Estimates, from a fitted model

# ML-estimated volume per atom [Å³/atom]; ML-estimated bulk modulus B [GPa]; ML-estimated thermal conductivity [W/(m K)]
K2Ga2Sb2S7: 27, 21.4, 1.05
TiAu0.01Pt0.99: 15.9, 193, 16.0
In0.9Ga0.1N: 15.0, 135, 32.3
Ba2Fe2H2OF10: 13.0, 46.1, 1.75
ScGaAg2: 17.4, 95, 24.9
LaAs2O4: 15.8, 57, 2.22
BaSn4: 30, 38.2, 9.4
RbTa3I7 (space group P-31c): 36, 16.7, 0.68
VHO2: 8.7, 131, 8.2
Ca2Zn17: 16.5, 74, 33.9
Fe2Te2H6S0.5Cr0.5O13: 10.9, 46.0, 1.81
K3LaMn4O12: 11.9, 129, 2.87
Ca3Ga2Ge2.4Si1.6O14: 11.5, 129, 2.89
Fe2Sn2H4S9: 19.3, 27.4, 1.94
Sb2GeS: 26, 34.0, 1.97
Fe3P2H14O15F3: 9.2, 44.7, 2.51